Calculated results with some random noise added

| Compound | Case | Functional | Remark | Result |
|---|---|---|---|---|
| ZB InP | complex of oxygen on the phosphorus site and a Zn_In substitution | approximate HSE06 | - | binding energy, neutral complex from neutral partners 1.71 eV |
| tetragonal SrTiO3 | Na_Sr substitution next to a V_O vacancy | approximate HSE06 | sensitive to the host's soft mode; the perfect host can distort, which the reference lacks | binding energy at E_F = the host's own trapped hole's level 0.12 eV |